Approximate values from a learned model

Cs12GaSb11Sn12Te36 [Cm], (11-1)-oriented surface by ML-r²SCAN => surface energy σ 0.15 J m⁻²
Ia-3 Sc2O3(100) on I-42m Cu2CdSiTe4(001) by ML-r²SCAN+rVV10 with HSE06 band edges => VBO (Sc2O3 relative to Cu2CdSiTe4) -2.86 eV
Al3RhIr [Cmcm] by ML-HSE => estimated bandgap energy 0.00 eV
melt-quenched amorphous Co–Au–P (36 at.% Co, 35 at.% Au and 29 at.% P) by ML-r²SCAN (remark: a learned potential made the glass) => formation energy -0.08 eV/atom